Formula & Functional & Remark & E [GPa] \\
\hline
a-Ag52As11Se37 (at.%) & ML-r²SCAN+rVV10 & a learned potential made the glass & 36.2 \\
a-Ge17As26Te57 (at.%) & ML-r²SCAN+rVV10 & a learned potential made the glass & 20.5 \\
a-La21Si71B8 (at.%) & ML-r2SCAN & a learned potential made the glass; the modulus is about 15% above a fully relaxed glass's & 76 \\
a-(Ta2O5)0.554(Bi2O3)0.232(ZrO2)0.214 & ML-r²SCAN+rVV10 & a learned potential made the glass & 83 \\
amorphous Fe79B13C4Mo4 & ML-r2SCAN & a learned potential made the glass; the modulus is about 15% above a fully relaxed glass's & 165 \\
a-Si0.86Mg0.14O0.572N0.858 & ML-r²SCAN+rVV10 & a learned potential made the glass & 177 \\
a-Ge37Te10Se53 (at.%) & ML-r²SCAN+rVV10 & a learned potential made the glass & 19.9 \\
a-(Ta2O5)0.508(GeO2)0.344(Nb2O5)0.055(TiO2)0.094 & ML-r²SCAN+rVV10 & a learned potential made the glass & 84 \\